Formula	Space group	Theory	Result
(001)-oriented La4As3Te surface	Pmmm	ML-RPBE	RPBE adsorption energy of HCOO -2.26 eV
Mg2TiSn2Rh	Pnma	ML-r²SCAN+rVV10	estimated band gap Eg 0.00 eV